Surrogate-model predictions

## P$\bar{6}$2m CaAgAs(10$\bar{1}$0) deposited on R$\bar{3}$m CsICl$_{2}$(11$\bar{2}$0)
surrogate r2SCAN+rVV10 results
work of separation per unit area: 1.41 J/m²

## Li(110) on TiO2-ended SrTiO3(001) (cubic perovskite structure)
surrogate r2SCAN+rVV10 results
remark: this method failed a lab check: a work of adhesion's change between two substrates
interface separation energy: 2 J/m²

## Ta$_{3}$N$_{5}$(110) (pseudobrookite structure) with a Co(0001) overlayer
surrogate r2SCAN+rVV10 results
remark: this method failed its lab check
interface separation energy: 2.23 J/m²

## P-6m2 ZrTe(10-11) on Pnma BaI2(001)
surrogate r2SCAN+rVV10 results
remark: this method failed a lab check: work of separation
work of separation per unit area: 0.82 J/m²

## Cmcm YGe$_{3}$(010) deposited on P6$_{3}$/mmc Pt$_{2}$Si$_{3}$(0001)
surrogate r2SCAN+rVV10 results
work of separation per unit area: 2.68 J/m²

## Fd-3m PrMg2(111) on Pm-3n Mo3Ge(111)
surrogate r2SCAN+rVV10 results
work of separation per unit area: 3.17 J/m²

## Pm$\bar{3}$m ScPt$_{3}$(110) deposited on Pbca ZnSb(100)
surrogate r2SCAN+rVV10 results
remark: this method failed a lab check: work of separation
work of separation per unit area: 2.84 J/m²

## I$\bar{4}$2m Cu$_{2}$ZnSiTe$_{4}$(001) deposited on P$\bar{1}$ Nb$_{2}$Se$_{9}$(001)
surrogate r2SCAN+rVV10 results
work of separation per unit area: 0.58 J/m²

## P63/mmc Nb2AlC(0001) on R-3m SrZrN2(10-14)
surrogate r2SCAN+rVV10 results
remark: this method failed a lab check: work of separation
work of separation per unit area: 1.85 J/m²

## P2$_{1}$/c SrNb$_{2}$O$_{6}$(010) deposited on Fm$\bar{3}$m LiBr(100)
surrogate r2SCAN+rVV10 results
work of separation per unit area: 0.75 J/m²

## Fm$\bar{3}$m Rh(110) deposited on Pnma SrHfO$_{3}$(001)
surrogate r2SCAN+rVV10 results
remark: this method failed a lab check: work of separation
work of separation per unit area: 1.71 J/m²

## Pnnm FeSe$_{2}$(001) deposited on P6$_{3}$/mmc MoS$_{2}$(0001)
surrogate r2SCAN+rVV10 results
work of separation per unit area: 0.38 J/m²

## I$\bar{4}$2m Zr$_{3}$GeO$_{8}$(101) deposited on F$\bar{4}$3m ScPdSb(110)
surrogate r2SCAN+rVV10 results
work of separation per unit area: 1.89 J/m²

## P6$_{3}$/mmc Ru(10$\bar{1}$0) deposited on Fm$\bar{3}$m ZrC(100)
surrogate r2SCAN+rVV10 results
work of separation per unit area: 3.29 J/m²

## Fm$\bar{3}$m LaTe(100) deposited on P$\bar{6}$m2 GaSe(0001)
surrogate r2SCAN+rVV10 results
remark: this method failed a lab check: work of separation
work of separation per unit area: 0.46 J/m²

## Pnnm CuSe2(010) on R-3m GeSb2Te4(0001)
surrogate r2SCAN+rVV10 results
remark: this method failed a lab check: work of separation
work of separation per unit area: 0.32 J/m²